BaMnS2O8 (P321, No. 150) was studied in ML-r²SCAN+U shifted to the HSE06 gap, where its absorption threshold for vertical transitions at α = 10 μm⁻¹ equals 8.02 eV.
Hf2ScCu3Se2S5 (P-43m) was studied in ML-r²SCAN shifted to the HSE06 gap, where its absorption threshold for vertical transitions at α = 10 μm⁻¹ equals 2.98 eV.
Within ML-r²SCAN shifted to the HSE06 gap, PrGaO3 (praseodymium orthogallate) (Pnma, No. 62) is found to have an absorption threshold for vertical transitions at α = 10 μm⁻¹ of 6.34 eV.
Rb2BaThO4 (P2/m) was studied in ML-r²SCAN shifted to the HSE06 gap, where its absorption threshold for vertical transitions at α = 10 μm⁻¹ equals 5.56 eV.
Ba2HgTeO6 (C2/m) was studied in ML-r²SCAN shifted to the HSE06 gap, where its absorption threshold for vertical transitions at α = 10 μm⁻¹ equals 3.72 eV.
InLaCs2S4 (P-3m1, No. 164) was studied in ML-r²SCAN shifted to the HSE06 gap, where its absorption threshold for vertical transitions at α = 10 μm⁻¹ equals 3.74 eV.
Within ML-r²SCAN+rVV10 shifted to the HSE06 gap, ordered Cs0.5Rb0.5LiPaSe3 (P-6, No. 174) is found to have an absorption threshold for vertical transitions at α = 10 μm⁻¹ of 3.31 eV.
CuNd2CrS4 (P1, No. 1) was studied in ML-r²SCAN shifted to the HSE06 gap, where its absorption threshold for vertical transitions at α = 10 μm⁻¹ equals 1.98 eV.
Within ML-r²SCAN+U shifted to the HSE06 gap, V2GeO4 (Pnma, No. 62) is found to have an absorption threshold for vertical transitions at α = 10 μm⁻¹ of 3.44 eV.
Within ML-r²SCAN+U shifted to the HSE06 gap, InLi2RbBr6 (R3, No. 146) is found to have an absorption threshold for vertical transitions at α = 10 μm⁻¹ of 4.39 eV.
RhAgMnCl6 (P-1) was studied in ML-r²SCAN+U shifted to the HSE06 gap, where its absorption threshold for vertical transitions at α = 10 μm⁻¹ equals 2.87 eV.
Within ML-r²SCAN shifted to the HSE06 gap, Cd2MgRb3Cl9 (P-3m1, No. 164) is found to have an absorption threshold for vertical transitions at α = 10 μm⁻¹ of 5.68 eV.
Within ML-r²SCAN+rVV10 shifted to the HSE06 gap, Li8H24F6P2Tc (Imm2, No. 44) is found to have an absorption threshold for vertical transitions at α = 10 μm⁻¹ of 5.62 eV.
Within ML-r²SCAN shifted to the HSE06 gap, KBeSb (P63/mmc) is found to have an absorption threshold for vertical transitions at α = 10 μm⁻¹ of 2.45 eV.
Within ML-r²SCAN+rVV10 shifted to the HSE06 gap, Mo12Zr5PdO48 (P-3, No. 147) is found to have an absorption threshold for vertical transitions at α = 10 μm⁻¹ of 4.18 eV.
V16OSe15 (Pmc21, No. 26) was studied in ML-r²SCAN shifted to the HSE06 gap, where its absorption threshold for vertical transitions at α = 10 μm⁻¹ equals 1.77 eV.
Within ML-r²SCAN shifted to the HSE06 gap, Sm3CoAlS7 (P63) is found to have an absorption threshold for vertical transitions at α = 10 μm⁻¹ of 2.78 eV.
Ru3Ra2O8 (C2/m, No. 12) was studied in ML-r²SCAN shifted to the HSE06 gap, where its absorption threshold for vertical transitions at α = 10 μm⁻¹ equals 2.07 eV.
Within ML-r²SCAN shifted to the HSE06 gap, Sr(OH)2 (strontium dihydroxide) (P21/c, No. 14) is found to have an absorption threshold for vertical transitions at α = 10 μm⁻¹ of 7.23 eV.
C14H19N7 (P-1) was studied in ML-r²SCAN+rVV10 shifted to the HSE06 gap, where its absorption threshold for vertical transitions at α = 10 μm⁻¹ equals 5.09 eV.
C6H7IN2S (P-1, No. 2) was studied in ML-r²SCAN+rVV10 shifted to the HSE06 gap, where its absorption threshold for vertical transitions at α = 10 μm⁻¹ equals 3.21 eV.
Within ML-r²SCAN shifted to the HSE06 gap, Gd2SCl4 (C2/c) is found to have an absorption threshold for vertical transitions at α = 10 μm⁻¹ of 4.98 eV.
Within ML-r²SCAN shifted to the HSE06 gap + spin-orbit coupling, Ba2IBrF2 (C2, No. 5) is found to have an absorption threshold for vertical transitions at α = 10 μm⁻¹ of 6.19 eV.
ULi4Na2O6 (P-3m1, No. 164) was studied in ML-r²SCAN shifted to the HSE06 gap, where its absorption threshold for vertical transitions at α = 10 μm⁻¹ equals 5.13 eV.
AgScGa2Br6 (R-3) was studied in ML-r²SCAN+rVV10 shifted to the HSE06 gap, where its absorption threshold for vertical transitions at α = 10 μm⁻¹ equals 3.56 eV.
Within ML-r²SCAN shifted to the HSE06 gap, CsZr2As3O12 (R-3c, No. 167) is found to have an absorption threshold for vertical transitions at α = 10 μm⁻¹ of 6.77 eV.
Within ML-r²SCAN shifted to the HSE06 gap + spin-orbit coupling, BiNaRb2F6 (P1, No. 1) is found to have an absorption threshold for vertical transitions at α = 10 μm⁻¹ of 5.76 eV.
Within ML-r²SCAN+rVV10 shifted to the HSE06 gap, In2Y3CsSe6 (P-1, No. 2) is found to have an absorption threshold for vertical transitions at α = 10 μm⁻¹ of 2.81 eV.
Within ML-r²SCAN shifted to the HSE06 gap, GaY3S6 (Cmc21, No. 36) is found to have an absorption threshold for vertical transitions at α = 10 μm⁻¹ of 3.85 eV.
Within ML-r²SCAN shifted to the HSE06 gap, FeIn2F9 (R3, No. 146) is found to have an absorption threshold for vertical transitions at α = 10 μm⁻¹ of 6.18 eV.
CuB2TiO6 (P1, No. 1) was studied in ML-r²SCAN+U shifted to the HSE06 gap, where its absorption threshold for vertical transitions at α = 10 μm⁻¹ equals 4.26 eV.
Within ML-r²SCAN+U shifted to the HSE06 gap, Pd2Hf3Sr5Cl25 (C2/m, No. 12) is found to have an absorption threshold for vertical transitions at α = 10 μm⁻¹ of 3.18 eV.